Formula & Functional & Areal energy density of the interface [J/m²] \\
\hline
Y$_3$Ge$_5$ deposited on AlP(001) & ML-r2SCAN meta-GGA & 0.2 \\
YAs deposited on Ga$_2$AsP(001) & ML-r2SCAN meta-GGA & 0.8 \\
ErAs deposited on ZnO(000$\bar{1}$) & ML-r2SCAN meta-GGA & -2.1 \\
Nb$_3$Pb deposited on ZnSe(001) & ML-r2SCAN meta-GGA & 0.5 \\
WIr$_3$ deposited on CdZnTe$_2$(110) & ML-r2SCAN meta-GGA & 1.6 \\
ScNiGa2 on ZnTe(001) & ML-r2SCAN meta-GGA & 0.4 \\
Zr$_2$Pd deposited on InGaAs$_2$(110) & ML-r2SCAN meta-GGA & -0.3 \\
LaSi deposited on 4H-SiC(0001) & ML-r2SCAN meta-GGA & 1.8 \\
CuAl deposited on Ga$_2$AsSb(001) & ML-r2SCAN meta-GGA & 0.9 \\
YAg deposited on SiGe(100) & ML-r2SCAN meta-GGA & -0.8 \\
Re on InP(110) & ML-r2SCAN meta-GGA & 1.2 \\
W$_5$Si$_3$ deposited on ZnO(0001) & ML-r2SCAN meta-GGA & 0.6 \\
Hf$_2$Au deposited on 4H-SiC(000$\bar{1}$) & ML-r2SCAN meta-GGA & 1.4 \\
TiPdGe on InGaP2(001) & ML-r2SCAN meta-GGA & 0.4 \\
LaIr$_5$ deposited on InAlP$_2$(001) & ML-r2SCAN meta-GGA & -0.8 \\
HfMo$_2$ deposited on Ga$_2$AsSb(001) & ML-r2SCAN meta-GGA & 0.4 \\
PtGe$_2$ deposited on GaP(100) & ML-r2SCAN meta-GGA & 0.8 \\
RhSi deposited on c-BN(001) & ML-r2SCAN meta-GGA & 4.2 \\
HfRh deposited on GaN(0001) & ML-r2SCAN meta-GGA & 0.5 \\
YIr$_2$ deposited on ZnO(000$\bar{1}$) & ML-r2SCAN meta-GGA & -2.5 \\
Sc$_3$Si$_5$ deposited on ZnO(0001) & ML-r2SCAN meta-GGA & -4.6 \\
ErPt$_3$ deposited on 6H-SiC(0001) & ML-r2SCAN meta-GGA & 1.1 \\
RhTe2 on 3C-SiC(001) & ML-r2SCAN meta-GGA & 1.4 \\
Lu deposited on InAlP$_2$(001) & ML-r2SCAN meta-GGA & -2.7 \\
Zr$_2$Ga deposited on GaP(100) & ML-r2SCAN meta-GGA & -0.3 \\
TaV$_2$ deposited on In$_2$AsP(001) & ML-r2SCAN meta-GGA & -0.2 \\
TiZn3 on Si(110), with segregated H & ML-r2SCAN meta-GGA & 0.5 \\
Pd3B on GaN(0001) & ML-r2SCAN meta-GGA & 1.3 \\
TiNi deposited on InAlAs$_2$(001) & ML-r2SCAN meta-GGA & 0.3 \\
ZrNi deposited on Si(111) & ML-r2SCAN meta-GGA & -0.5 \\
NiSi2 on SiGe(001) & ML-r2SCAN meta-GGA & 0.8 \\
TiRu deposited on 3C-SiC(110) & ML-r2SCAN meta-GGA & 2.1 \\